# Neural-network predictions for materials that may not exist (not first-principles results)

AlGeO$_3$ (P$\bar{3}$1m, #162) by ML-r2SCAN meta-GGA -> G 79 GPa
amorphous silicon magnesium oxide (Si$_{0.98}$Mg$_{0.02}$O$_{1.98}$) by ML-HSE06 hybrid DFT (remark: a learned potential made the glass) -> predicted electronic gap counting tail states 6.23 eV
amorphous La57Si43 oxynitride with 9% N by an ML model of a learned potential -> dens. 4.96 g/cc
perovskite ErLaO$_3$ by ML-r2SCAN meta-GGA -> static ε$_r$ 34.9